Estimates, from a fitted model

# ML-estimated ΔH_f [eV per atom]; ML-estimated volume per atom V₀ [Å³]
LiThI₅: -1.4 39
Y2.97Th0.03Fe5O12: -2.6 11.9
PmPu10Pd6: -0.55 24
Ac2H3NCl2: -1.6 18.6
PuC₂ (P4₂/mnm, tetragonal): -0.21 14.3
ErUNiBO₇: -3.0 11.7
Y2.84Th0.16Fe5O12: -2.6 11.9
UGe₂O₆ (C2/m, monoclinic): -2.6 12.6